A fitted model's guesses for materials that may not exist:

Calculations on hydrogen in an interstitial position (Hᵢ) in BaAcBS₄ (space group P2₁/m) with an ML model of the study of a defect (r2SCAN, against HSE06's band edges) (remark: further charges may be stable) yield an energy of formation of the defect with the Fermi energy at the gap centre, in the growth limit that favours it of 1.5 eV.
Calculations on AsO (space group P2₁/c) with ML-r2SCAN yield an effective mass of holes of 1.2 m0.
With an ML model of a dielectric-dependent hybrid with spin–orbit coupling, we obtain for a β-Ga₂O₃/β-Ga₁.₇₅Al₀.₂₅O₃ heterostructure on β-Al₀.₅Ga₁.₅O₃(001) (remark: this method failed a lab check) an Ev(first layer) - Ev(second layer) of 0.0 eV.
Calculations on PbPuTe2 (space group Pmmm) with ML-PBEsol yield a bulk modulus B of 50 GPa.
Calculations on the Pm3̄m KHgF₃(110)/C2/m As₂Te₃(001) heterointerface with ML-r2SCAN+rVV10 with HSE06 band edges yield an Ev(film) - Ev(substrate) of -1.7 eV.
Calculations on palladium germanide (PdGe₃) (space group Im3̄) with ML-r2SCAN yield a predicted band gap of 0.0 eV.
With ML-r2SCAN, we obtain for a Ni₃Sn₄/InAlAs₂(001) Schottky contact an interface energy per unit area of 0.9 J m-2.
With ML-r2SCAN on a learned potential's paths, we obtain for Zn migration by the vacancy mechanism in Zn3Ti2 (space group P4132) (path: the easiest) an activation energy for migration of 0.4 eV.
With ML-r2SCAN+U, we obtain for indium mercury fluoride (In₂HgF₅) (space group P1̄) a conduction-band effective mass of 0.6 m0.
Calculations on amorphous Si71Al19Zn10 oxide with ML-r2SCAN+rVV10 (remark: a learned potential made the glass) yield a density of 2.5 g/cm³.
Calculations on Tl3Y2AcTe6 (space group C2/m) with ML-r2SCAN and r2SCAN+rVV10 yield a total (electronic + ionic) dielectric constant of 20.
With ML-HSE06 with spin–orbit coupling, we obtain for an AlP/MgS heterostructure on GaAs(110) (remark: this method failed a lab check) an Ev(first layer) - Ev(second layer) of 2.0 eV.
With ML-r2SCAN, we obtain for HfZr₃Ti₅SnC₄ (space group R3̄m) a ħω_p of 2.9 eV.
Calculations on the (11-22) surface of NbNi3P3 (space group P63/mmc) with ML-r2SCAN+rVV10 yield a surface energy per unit area of 1.5 J m-2.
Calculations on a GaW/a-SiO₂ gate stack with ML-r2SCAN (remark: a learned potential made the glass) yield a work of separation W_sep without relaxation of 0.1 J m-2.
With ML-r2SCAN+rVV10, we obtain for Cu₂Ag₂TeSe₅ (space group Cm) a modulus of rigidity of 12 GPa.
Calculations on Zr7Co6Pt3N3 (space group Pm-3m) with ML-r2SCAN yield a heat of formation of -0.9 eV/atom.
With ML-r2SCAN, we obtain for a (001) slab of zinc lutetium aluminum oxide (ZnLuAlO₄) (space group P2/m) an E_vac − E_VBM of 6.6 eV.
Calculations on RbBC₄O₈ (space group Cmcm) with ML-r2SCAN yield an effective mass of holes of 11 m0.
With ML-r2SCAN, we obtain for Sr₃SmRh₃SO₁₂ (space group P1) a modulus of rigidity of 61 GPa.
With ML-r2SCAN+rVV10, we obtain for melt-quenched amorphous Zr₀.₃₇Ti₀.₃₆Al₀.₂₇O₁.₈₆₅ (remark: a learned potential made the glass) a tensile modulus of 137 GPa.
Calculations on calcium gallium nitride (Ca₇Ga₃N₂) (space group Cmmm) with ML-r2SCAN yield a modulus of rigidity of 35 GPa.
Calculations on a PtSn/Ge(111) Schottky contact with ML-r2SCAN yield an interface energy per unit area of 0.5 J m-2.
Calculations on melt-quenched amorphous Ga₃₅Te₆₅ with an ML model of a learned potential yield a density of 5.2 g/cm³.
With ML-r2SCAN, we obtain for Ga and Al on each other's sites in Hf2GaAl3 (space group P6/mmm) (charge: 0) an energy required to interchange two atoms on nearby lattice sites of 0.3 eV.
Calculations on melt-quenched amorphous Ta₀.₆₃Al₀.₂₃Nb₀.₁₄O₂.₂₇ with ML-r2SCAN+rVV10 (remark: a learned potential made the glass) yield an energy of formation from the elements of -3.0 eV/atom.
Calculations on melt-quenched amorphous Ge₄₈Se₁₂Te₄₀ with ML-r2SCAN with HSE06's shift (remark: a learned potential made the glass; this method failed a lab check) yield a predicted band gap energy by the Tauc method of 0.4 eV.
With ML-HSE06 with spin–orbit coupling, we obtain for a GaAs/Ga₀.₄₃₇₅Al₀.₅₆₂₅As heterostructure on Al₀.₆₂₅Ga₀.₃₇₅As(001) (remark: this method failed a lab check) an Ev(first layer) - Ev(second layer) of 0.3 eV.
With an ML model of the study of adsorption in HSE06 (starting from r2SCAN's structures), we obtain for the (116) intermetallic SmCr₄Al₈ surface (space group I4/mmm) an E_ads(S) from HSE06 of -2.5 eV.
With ML-r2SCAN+rVV10 with HSE06 band edges, we obtain for oxygen replacing tellurium (OTe) in Ag₂CdSiTeSe₃ (space group Cm) (remark: further charges may be stable) an acceptor ionization energy (0/−1) of 1.2 eV.
With ML-r2SCAN, we obtain for a crystalline TaTiN₂/a-HfO₂ gate stack, interfacial oxygen 7 nm⁻² (remark: a learned potential made the glass; this method failed a lab check) a metal gate effective work function of 5.2 eV.
With ML-r2SCAN, we obtain for Pt3Rh on amorphous SiO2 (remark: a learned potential made the glass) a work of separation W_sep without relaxation of 0.5 J m-2.